## Tc(101̄0) with a tetragonal PbTiO₃(210) overlayer
ML-r2SCAN+rVV10 results
remark: this method failed a lab check
work of separation: 2.2 J/m2

## Pd₃Sn(110) contact to cubic C(100)
ML-r2SCAN+rVV10 with HSE06 band edges results
remark: this method failed a lab check
electron injection barrier: 4.3 eV